Machine-learning estimates, not calculations

formula; symmetry; case; functional; remark; result
3C-SiC; F-43m; phosphorus-on-carbon substitution adjacent to a beryllium-on-silicon substitution; estimated HSE06; shallow levels aren't counted; transition level above valence band (0/-1) 0.78 eV
α-Al2O3; R-3c; B on Al's site next to Zn on Al's site; ML-HSE06; -; binding energy (positive if they attract) (B_Al(0) + Zn_Al(-1) → B_Al–Zn_Al(-1)) 0.21 eV